# ML estimates for materials that may not exist

Q: What does ML-r2SCAN meta-GGA give for a (1 1 0)-oriented surface of Y3GaC (space group Pm-3m)?
A: The surface energy γ is 1.31 J/m².